# Estimates from a network trained on simulations for known or invented materials (not simulated directly)

## ordered Mg₀.₅Zn₁.₅Pd (space group I4₁md, #109), (110) slab
ML-r2SCAN results
γ_surf: 1.16 J/m²

## Ni14PdCu (space group Amm2), (010) surface
ML-r2SCAN results
γ_surf: 2.17 J/m²